A fitted model's guesses for known or invented materials

We ran ML-r2SCAN+U on Mo3O13Rb5Tl2 [P2/c, monoclinic] and found that its bulk modulus is 26.1 GPa. We ran ML-r2SCAN+rVV10 on CdIn2P4Pr [I-4, tetragonal] and found that its bulk modulus is 66 GPa.